Surrogate-model predictions

crystal	space group	system	method	result
CuAu-I ordered InGaAs2	P-4m2	Re on In's site next to a vacancy of As, an ordered alloy	ML-HSE06 hybrid DFT	E_bind for Re_In⁰ + V_As⁺¹ + e⁻ ⇌ (Re_In–V_As)⁰ (positive if bound) 0.34 eV
α-quartz SiO₂	P3₂21	complex formed by substitutional Zr on the Si site and substitutional As on the O site (Zr_Si–As_O)	surrogate HSE06 hybrid DFT	E_bind for neutral pair from neutral constituents (positive if bound) 0.44 eV
rutile TiO₂	P4₂/mnm	complex formed by substitutional Zr on the Ti site and substitutional Si on the Ti site (Zr_Ti–Si_Ti)	surrogate HSE06 hybrid DFT	E_bind for Si_Ti⁰ + Zr_Ti⁰ ⇌ (Si_Ti–Zr_Ti)⁰ (positive if bound) -0.03 eV
B1 MgO	-	complex formed by a F interstitial and a Cu interstitial (Fᵢ–Cuᵢ)	ML-estimated HSE06 hybrid DFT	E_bind for Fermi level in the middle of the gap (positive if bound) 0.82 eV
zinc-blende SiGe	-	complex formed by substitutional Pd on the Si site and substitutional O on the Si site (Pd_Si–O_Si), ordered alloy	ML-HSE06 hybrid DFT	E_bind for neutral pair from neutral constituents (positive if bound) 0.78 eV
2H-WSe₂	-	complex formed by substitutional Ta on the W site and substitutional Na on the W site (Ta_W–Na_W)	estimated HSE06 hybrid DFT	E_bind for Na_W⁰ + Ta_W⁻¹ ⇌ (Na_W–Ta_W)⁻¹ (positive if bound) 0.36 eV
wurtzite AlN	P6₃mc	complex formed by a H interstitial and substitutional Na on the Al site (Hᵢ–Na_Al)	ML-predicted HSE06 hybrid DFT	E_bind for Na_Al⁻² + Hᵢ⁺¹ ⇌ (Na_Al–Hᵢ)⁻¹ (positive if bound) 2.42 eV
beta-Ga2O3	C2/m	Lu on Ga's site next to interstitial Mn	estimated HSE06 hybrid DFT	E_bind for neutral pair from neutral constituents (positive if bound) 0.12 eV
monoclinic ZrO2	P21/c	C on O's site next to W on Zr's site	estimated HSE06 hybrid DFT	E_bind for C_O⁻² + W_Zr⁰ ⇌ (C_O–W_Zr)⁻² (positive if bound) 0.54 eV
β-Si₃N₄	-	complex formed by a H interstitial and substitutional Zr on the Si site (Hᵢ–Zr_Si)	ML-predicted HSE06 hybrid DFT	E_bind for neutral pair from neutral constituents (positive if bound) 0.63 eV
zinc-blende GaAs	-	complex formed by a vacancy on the Ga sublattice and substitutional F on the As site (V_Ga–F_As)	surrogate HSE06 hybrid DFT	E_bind for F_As⁺² + V_Ga⁻¹ ⇌ (F_As–V_Ga)⁺¹ (positive if bound) 2.16 eV
ZrHfO₄	Pc	complex formed by substitutional La on the Hf site and substitutional Ge on the Hf site (La_Hf–Ge_Hf), ordered alloy	ML-HSE06 hybrid DFT	E_bind for neutral pair from neutral constituents (positive if bound) 0.67 eV